Surrogate-model predictions

Task: estimate the estimated r2SCAN+rVV10 result for the Mo3B2(110)/ThOTe(001) interface (remark: this method failed a lab check: work of separation).
Answer: work of separation 1.43 J/m2

Q: What does estimated r2SCAN+rVV10 give for the BaAg2(011)/Ir(100) interface?
A: The work of separation is 2.73 J/m2.

Q: What does estimated r2SCAN+rVV10 give for the Cu3TaTe4(100)/K3OI(100) interface?
A: The work of separation is 0.99 J/m2.

Task: estimate the estimated r2SCAN+rVV10 result for C2/m Ga2O3(100) on P213 RuSi(100).
Answer: work of separation 0.91 J/m2

Q: What does estimated r2SCAN+rVV10 give for the HfRu(100)/CdTe(110) interface (remark: this method failed a lab check: work of separation)?
A: The work of separation is 2.06 J/m2.

Task: estimate the estimated r2SCAN+rVV10 result for I4/mmm TiH2(112) on P63/mmc Be(0001).
Answer: work of separation 2.38 J/m2

Task: estimate the estimated r2SCAN+rVV10 result for the Mo3Si(111)/t-HfO2(101) interface (remark: this method failed a lab check: work of separation).
Answer: work of separation 2.03 J/m2

Task: estimate the estimated r2SCAN+rVV10 result for the Ga2AsP(100) [zincblende (110)]/CuGaSe2(110) interface.
Answer: work of separation 1.56 J/m2

Task: estimate the estimated r2SCAN+rVV10 result for the NiSi(001)/TaON(100) interface (remark: this method failed a lab check: work of separation).
Answer: work of separation 1.73 J/m2

Task: estimate the estimated r2SCAN+rVV10 result for the SrSe(100)/cubic C(111) interface.
Answer: work of separation 1 J/m2

Task: estimate the estimated r2SCAN+rVV10 result for I4/mcm Zr2Ni(101) on P6/mmm TaB2(10-11).
Answer: work of separation 3.97 J/m2

Task: estimate the estimated r2SCAN+rVV10 result for the TiAl3(112)/Si2N2O(100) interface (remark: this method failed a lab check: work of separation).
Answer: work of separation 2.92 J/m2

Task: estimate the estimated r2SCAN+rVV10 result for the PdSi(011)/NbRu(101) interface.
Answer: work of separation 3.52 J/m2

Q: What does estimated r2SCAN+rVV10 give for a film of Re(0001) on zircon-structured ZrSiO4(101) (remark: this method failed a lab check: a work of adhesion's change between two substrates)?
A: The work of separation is 1.26 J/m2.

Task: estimate the estimated r2SCAN+rVV10 result for P4/mbm Hf3Ge2(110) on Fm-3m Pt(111).
Answer: work of separation 5.33 J/m2

Task: estimate the estimated r2SCAN+rVV10 result for P4/mmm TaRu(101) on F-43m BP(100) (remark: this method failed a lab check: work of separation).
Answer: work of separation 4.18 J/m2

Task: estimate the estimated r2SCAN+rVV10 result for Cmcm ScGe2(010) on Fm-3m Ag(111).
Answer: work of separation 1.93 J/m2

Task: estimate the estimated r2SCAN+rVV10 result for the ZrOS(100)/AlInAs2(001) [zincblende (100)] interface.
Answer: work of separation 1.67 J/m2

Q: What does estimated r2SCAN+rVV10 give for the LuPd(100)/NaHoS2(10-14) interface (remark: this method failed a lab check: work of separation)?
A: The work of separation is 1.49 J/m2.

Q: What does estimated r2SCAN+rVV10 give for the SiO2(110) (I-42d)/ScNbO4(010) interface?
A: The work of separation is 2.57 J/m2.

Q: What does estimated r2SCAN+rVV10 give for Pnma MoGe2(100) on R-3m KPrS2(10-14) (remark: this method failed a lab check: work of separation)?
A: The work of separation is 0.78 J/m2.

Q: What does estimated r2SCAN+rVV10 give for the Ni(100)/TiO2(112) (I41/amd) interface (remark: this method failed a lab check: work of separation)?
A: The work of separation is 1.54 J/m2.

Q: What does estimated r2SCAN+rVV10 give for the SrPd2(111)/TmAu(111) interface?
A: The work of separation is 2.43 J/m2.

Task: estimate the estimated r2SCAN+rVV10 result for Im-3m W(111) on R-3 ZnGeO3(0001) (remark: this method failed a lab check: work of separation).
Answer: work of separation 2.09 J/m2

Task: estimate the estimated r2SCAN+rVV10 result for the ZrGe(110)/Ar(100) interface (remark: this method failed a lab check: work of separation).
Answer: work of separation 0.14 J/m2

Task: estimate the estimated r2SCAN+rVV10 result for the Hf2Ge(112)/Ti2N(210) interface.
Answer: work of separation 3.72 J/m2

Task: estimate the estimated r2SCAN+rVV10 result for I4/mmm VNi3(001) on Fm-3m Co2MnSn(110).
Answer: work of separation 4.57 J/m2

Task: estimate the estimated r2SCAN+rVV10 result for a film of AgMg(110) on In2O3(01−12) (corundum type) (remark: this method failed a lab check: a work of adhesion's change between two substrates).
Answer: work of separation 1.83 J/m2

Task: estimate the estimated r2SCAN+rVV10 result for the Hf(0001)/BaO2(001) interface (remark: this method failed a lab check: work of separation).
Answer: work of separation 6.9 J/m2

Task: estimate the estimated r2SCAN+rVV10 result for Ce(001) on Al-ended Ti2AlN(0001) (211 MAX structure) (remark: this method has passed no lab check, and failed one on pairs that react).
Answer: work of separation 2.43 J/m2

Task: estimate the estimated r2SCAN+rVV10 result for the CuAu3(111)/InGaO3(0001) interface (remark: this method failed a lab check: work of separation).
Answer: work of separation 0.97 J/m2

Task: estimate the estimated r2SCAN+rVV10 result for a film of CuPd(110) on B-terminated aluminium diboride-structured ScB2(0001) (remark: this method has passed no lab check, and failed one on pairs that react).
Answer: work of separation 4.28 J/m2